Machine-learning estimates (not calculations):

ML-r²SCAN gives tetragonal Al2PdIr2CoSr2 (P-4m2) an E_form of -0.48 eV atom⁻¹.
ML-r²SCAN gives monoclinic ordered CsVI0.5Cl1.5O8 (P21/c) an effective mass (holes) of 22.1 mₑ.
ML-r²SCAN+rVV10 gives a-Hf–C–N (26 at.% Hf, 49 at.% C and 25 at.% N, density 3.084 g/cm³) (remark: a learned potential made the glass) an E-modulus of 386 GPa.
ML-r²SCAN gives the (100) facet of tetragonal tungsten ruthenium zinc boride (W2Ru5ZnB2) (P4/mbm) a γ_surf of 2.97 J m-2.
ML-PBE0 gives triclinic europium scandium platinum fluoride (Eu3Sc8PtF32) (P1) an estimated band gap of 1.92 eV.
ML-r²SCAN predicts that trigonal magnesium zinc phosphide (Mg2ZnP2) (P321) has a clamped-ion permittivity ε_∞ computed with the r2SCAN functional of 9.4.
ML-r²SCAN+rVV10 predicts that Pa5Ni2B3Os15 (R3m) has a G of 105 GPa.
ML-r²SCAN+U predicts that triclinic MgGa2P3O12 (P-1) has a G of 47.7 GPa.
an ML model of a dielectric-dependent hybrid + spin-orbit coupling predicts that LaGa0.25Y0.75O3/KTaO3, pseudomorphic on KNbO3(001) (remark: this method failed a lab check) has a valence band step from KTaO3 to LaGa0.25Y0.75O3 of 0.06 eV.
ML-r²SCAN+rVV10 gives tetragonal strontium nickel sulfide (SrNi2S3) (P41212) an estimated band gap of 0.61 eV.
ML-r²SCAN gives the (112) facet of tetragonal copper gallium sulfide (CuGaS2) (I-42d) an ionization potential of 5.41 eV.
ML-HSE predicts that cobalt replacing nitrogen in tetragonal barium zirconium nitride (BaZrN2) (P4/nmm) (remark: further charges may be stable) has a (-1/0) charge transition level above the VBM of 1.64 eV.
ML-r²SCAN+rVV10 predicts that a-Ta0.54Al0.46Ox (remark: a learned potential made the glass) has a formation energy per atom of -3.09 eV atom⁻¹.
ML-r²SCAN+rVV10 with HSE06 band edges predicts that gallium on the barium site in tetragonal Ga2Ba4Te2Se5 (P4/mbm) (remark: further charges may be stable) has a (-1/0) charge transition level above the VBM of 0.99 eV.
an ML model of a learned potential predicts that a-Mg0.64Al0.22Si0.07La0.07Ox has a mass density (ρ) of 3.28 g/cc.
ML-r²SCAN with HSE06 band edges gives F on O's site in CaLu2O4 (Cmcm) (in the growth that favours it most) (remark: further charges may be stable) a defect formation energy E^f for a mid-gap Fermi level of -1.46 eV.
ML-HSE gives interstitial hydrogen in tetragonal In2AgAsS2 (I-4m2) (remark: further charges may be stable) a (0/+1) charge transition level above the VBM of 0.79 eV.
ML-r²SCAN+rVV10 with HSE06 band edges gives the Ti3C2Cl2–single-layer WSSe (Se side down) interface (remark: this method failed a lab check) an n-type SBH of 1.35 eV.
ML-r²SCAN predicts that trigonal yttrium tantalum beryllium boride (Y2TaBeB5) (P3m1) has a room-temperature resistivity of 15.9 μΩ cm.
ML-r²SCAN gives trigonal NbZnMgLaN4 (P31) an E_form of -1.08 eV atom⁻¹.
ML-r²SCAN gives a-Si0.62Y0.29Mg0.09Ox (remark: a learned potential made the glass) a formation energy per atom of -3.18 eV atom⁻¹.
ML-r²SCAN+rVV10 predicts that orthorhombic TaSr3As3O (011) (Pnma) has a γ_surf of 0.72 J m-2.
ML-r²SCAN+rVV10 gives the (001) facet of monoclinic potassium lithium zirconium telluride (KLiZrTe3) (P21/m) (from the bulk band edges) an ionization potential of 4.18 eV.
ML-r²SCAN with HSE06 band edges gives a Zr2Rh contact to ZnO(000-1) (remark: this method failed a lab check) an n-type SBH of -0.07 eV.